Neural-network predictions for materials that may not exist.

Calculations on Ta2FeCoSi5Pd (space group Cm) with ML-r²SCAN yield a max. atomic moment of 1.08 μ_B. Calculations on MoMnTi6 (space group Fm-3m) with ML-r²SCAN yield a max. atomic moment of 3.46 μ_B. Calculations on Ni5Be4O (space group P4/nmm) with ML-r²SCAN yield a max. atomic moment of 0.272 μ_B. With ML-r²SCAN, we obtain for Ba2TaMoO6 (space group P6_3/m) a max. atomic moment of 1.45 μ_B.